Neural-network predictions for materials that may not exist (not first-principles results).

formula & space group & functional & remark & estimated least direct gap [eV] \\
\hline
Zn$_{11}$Ti$_4$O$_{24}$ & I4$_1$/a, tetragonal & ML-DFT-HSE06 & - & 3.1 \\
CaSnBr$_4$ & R$\bar{3}$m, rhombohedral & ML-HSE06+D3 & - & 3.5 \\
Cs$_2$HfFCl$_5$ & I4mm, tetragonal & ML-r²SCAN+rVV10 & - & 4.7 \\
SrLaGaSe$_3$N & P1, triclinic & ML-r²SCAN+rVV10 & - & 1.2 \\
Zn$_2$SnGe$_2$O$_8$ & C2/c, monoclinic & ML-DFT-r2SCAN & - & 2.5 \\
Ca$_5$Cd$_2$SbBr$_{16}$ & P1, triclinic & ML-HSEsol & - & 2.0 \\
CaAg$_2$V$_4$O$_{12}$ & P4/nbm, tetragonal & ML-PBE0 & - & 3.9 \\
Rb$_2$NOCl$_5$ & I4mm, tetragonal & ML-DFT-HSE06 & - & 3.0 \\
PrBi$_7$In$_8$O$_{24}$ & P1, triclinic & ML-DFT-HSE06 & 4f levels left out & 4.2 \\
BaPaCSeN$_3$ & P$\bar{1}$, triclinic & ML-DFT-HSE06 & - & 2.9 \\
Mg$_3$MoN$_4$ & I$\bar{4}$3m, cubic & ML-DFT-r2SCAN & - & 2.1 \\
Na$_5$Sn$_2$As$_6$ & Pbam, orthorhombic & ML-r²SCAN+rVV10 & - & 0.6 \\